Surrogate-model predictions

With estimated hybrid DFT (HSE06), we obtain for the complex formed by a beryllium interstitial defect and a lithium interstitial defect in wurtzite zinc oxide (space group P63mc) a pair binding energy (neutral pair from neutral constituents, energy cost of separating the pair) of -0.48 eV. With ML-estimated hybrid DFT (HSE06), we obtain for the complex formed by substitutional scandium on the indium site and a sodium interstitial defect in cubic indium oxide a pair binding energy ((Sc_In–Na_i)^{+} formed from Sc_In^{0} + Na_i^{+}, energy cost of separating the pair) of 0.12 eV.